Values estimated by a neural network for real and hypothetical materials

We ran ML-r2SCAN+rVV10 with HSE06 band edges on a BiGaO₃(001)/SrF₂(111) stack and found that its Ev(BiGaO₃) - Ev(SrF₂) is 3.14 eV.
When rhombohedral Cs₄Be₄SnHgF₁₆ (No. 166) is calculated with ML-HSE06, the estimated band gap is 4.68 eV.
We ran ML-r2SCAN+rVV10 on a-Hf₁₉.₆Te₈.₃Y₆.₅O₆₅.₆ (remark: a learned potential made the glass) and found that its volumetric mass density is 7.52 g/cc.
We ran ML-r2SCAN on the Ca impurity in Cu at T = 650 K and found that its free energy of grain boundary segregation is -1.36 eV.
When an Yb contact on N-terminated diamond(001) is calculated with ML-r2SCAN with HSE06 band edges (remark: this method failed a lab check), the n-type Schottky barrier is 3.50 eV.
When triclinic C₁₄H₁₃P₃O₄S (No. 2) is calculated with ML-HSE06, the estimated band gap is 4.25 eV.
When monoclinic K₂V₃CuTe₆S₂ (No. 4) (temperature: 300) is calculated with ML-r2SCAN+rVV10, the isotope-pure κph at T = 300 K, averaged over directions (BTE, r2SCAN) is 0.43 W/(m·K).
When cubic iron zinc germanide (Fe₃Zn₃Ge₄) (No. 229) is calculated with ML-r2SCAN, the estimated band gap is 0.00 eV.
We ran ML-r2SCAN+U on tetragonal bismuth tungsten oxide (Bi₂WO₆) (No. 136) and found that its estimated band gap is 1.74 eV.
We ran ML-r2SCAN on hexagonal nickel zinc silicide (Ni₆Zn₂Si) (No. 189) and found that its estimated band gap is 0.00 eV.
When the trigonal ZrVGeC(101̄0) surface (No. 164) is calculated with ML-RPBE, the ΔE_OH* (RPBE) is -1.03 eV.
We ran ML-r2SCAN on tetragonal barium promethium zinc oxide (BaPm₂ZnO₅) (No. 127) and found that its static relative permittivity is 24.6.